{"formula": "a-Fe0.64Co0.25B0.07Zr0.04", "xc": "ML-r²SCAN", "remark": "a learned potential made the glass", "density [g/cm³]": 7.77}
{"formula": "Al2Co15Ni4Pt3", "sg": "Amm2", "xc": "ML-r²SCAN", "formation energy [eV/atom]": -0.12}
{"formula": "PbMoO3(SeO3)", "sg": "P-1", "xc": "ML-r²SCAN", "hole mass [m_e]": 2.41}
{"formula": "Au4PdMn", "sg": "C2/m", "case": "(10-1) slab", "xc": "ML-r²SCAN", "adsorption energy of CO by r2SCAN [eV]": -0.94}
{"formula": "Re2P5", "sg": "P-1", "xc": "ML-r²SCAN", "electronic permittivity": 17.3}
{"formula": "Sr2MgBi2", "sg": "Cmc21", "xc": "ML-r²SCAN and r²SCAN+rVV10", "electronic permittivity": 10.0}
{"formula": "BiBa3As4", "sg": "Immm", "xc": "ML-r²SCAN+rVV10", "plasma frequency [eV]": 2.51}
{"formula": "MgRhPr", "sg": "P-62m", "xc": "ML-r²SCAN", "remark": "4f levels left out", "predicted band gap [eV]": 0.00}
{"formula": "Rh2AlS6", "sg": "P321", "case": "(10-10) slab", "xc": "ML-RPBE", "adsorption energy of H by RPBE [eV]": -0.47}
{"formula": "Co2NiSrF8", "sg": "P2/m", "case": "(011) slab, from the bulk band edges", "xc": "ML-r²SCAN+U", "ionization potential [eV]": 6.88}
{"formula": "Li10Tc2H2O15", "sg": "Fdd2", "xc": "ML-r²SCAN", "electronic permittivity": 3.42}
{"formula": "Pd", "sg": "P63/mmc", "case": "dilute Ti solute", "xc": "ML-r²SCAN", "heat of solution from its element [eV]": -3.16}
{"formula": "non-crystalline silicon aluminum titanium oxynitride (Si0.52Al0.37Ti0.11O0.907N0.605)", "xc": "ML-r²SCAN", "remark": "a learned potential made the glass", "predicted gap with tail states [eV]": 2.05}
{"formula": "CuZn(110) on W-ended WC(0001) (tungsten carbide structure)", "xc": "ML-r²SCAN+rVV10", "remark": "this method failed a lab check", "work of separation [J/m²]": 3.98}
{"formula": "PbFr2F4", "sg": "I41/amd", "xc": "ML-r²SCAN", "electron effective mass [m_e]": 0.68}
{"formula": "IrO2/4H-SiC (0001) contact", "xc": "ML-r²SCAN with HSE06 band edges", "remark": "this method failed a lab check", "electron barrier [eV]": 1.91}